Learned estimates of DFT results for real and hypothetical materials

According to ML-DFT-HSE06, BaGeF6 (R-3) has an estimated bandgap energy of 8.9 eV.
At the ML-r2SCAN+U level, BaP3O8 (P-1) (remark: without LO-TO splitting) shows a highest Γ-point phonon frequency of 1319 cm⁻¹.